Learned estimates of DFT results for materials that may not exist.

ML-DFT-r2SCAN run on Ti6Zn5Sn in Cmmm finished: ε2 at 2 eV excluding the intraband (Drude) term = 19.0
ML-DFT-r2SCAN run on Y12IrPd8Rh3 in P4/mmm finished: ε2 at 2 eV excluding the intraband (Drude) term = 8.1
ML-DFT-r2SCAN run on HfRuMnIn in P4mm finished: ε2 at 2 eV excluding the intraband (Drude) term = 20.0
ML-DFT-r2SCAN run on PtBi4 in P4/m finished: ε2 at 2 eV excluding the intraband (Drude) term = 26.6
ML-DFT-r2SCAN run on Sr2PrGa2P4Pt3 in P-3 finished: ε2 at 2 eV excluding the intraband (Drude) term = 11.3
ML-DFT-r2SCAN run on Cu2Au4PdSb in R-3m finished: ε2 at 2 eV excluding the intraband (Drude) term = 16.9
ML-DFT-r2SCAN run on LaMg2ScAgPt8 in P-62m finished: ε2 at 2 eV excluding the intraband (Drude) term = 21.9
ML-r2SCAN+rVV10 run on Sn6AsSe5 in C2/m finished: ε2 at 2 eV excluding the intraband (Drude) term = 47.1
ML-DFT-r2SCAN run on MnV2 in I4/mmm finished: ε2 at 2 eV excluding the intraband (Drude) term = 29.6
ML-DFT-r2SCAN run on La2CaAu4Ga3 in P2/m finished: ε2 at 2 eV excluding the intraband (Drude) term = 14.1
ML-DFT-r2SCAN run on FeRuCoGa in F-43m finished: ε2 at 2 eV excluding the intraband (Drude) term = 34.9
ML-DFT-r2SCAN run on NdRhSi in I41md finished: ε2 at 2 eV excluding the intraband (Drude) term = 17.9
ML-DFT-r2SCAN run on La2In4NAg in Amm2 finished: ε2 at 2 eV excluding the intraband (Drude) term = 21.5
ML-DFT-r2SCAN run on Mg6PdCd5 in Cmmm finished: ε2 at 2 eV excluding the intraband (Drude) term = 16.2
ML-DFT-r2SCAN run on Ca3In9Ga2 in Immm finished: ε2 at 2 eV excluding the intraband (Drude) term = 27.1
ML-DFT-r2SCAN run on Zr5As3Se in P63/mcm finished: ε2 at 2 eV excluding the intraband (Drude) term = 17.3
ML-DFT-r2SCAN run on Ta2Cu3Al4 in C2/m finished: ε2 at 2 eV excluding the intraband (Drude) term = 19.5
ML-DFT-r2SCAN run on Pt2ZrAl in Fm-3m finished: ε2 at 2 eV excluding the intraband (Drude) term = 6.8
ML-DFT-r2SCAN run on La4Ir3Pd in Pmm2 finished: ε2 at 2 eV excluding the intraband (Drude) term = 26.8
ML-DFT-r2SCAN run on HfPtAu14 in Cmmm finished: ε2 at 2 eV excluding the intraband (Drude) term = 14.8
ML-DFT-r2SCAN run on Ta3NbC in C2/m finished: ε2 at 2 eV excluding the intraband (Drude) term = 21.8
ML-DFT-r2SCAN run on VRh2In in I4/mmm finished: ε2 at 2 eV excluding the intraband (Drude) term = 30.8
ML-DFT-r2SCAN run on MnBe3 in Pmmn finished: ε2 at 2 eV excluding the intraband (Drude) term = 18.7
ML-DFT-r2SCAN run on Mg3Ni4Cu in R-3m finished: ε2 at 2 eV excluding the intraband (Drude) term = 13.2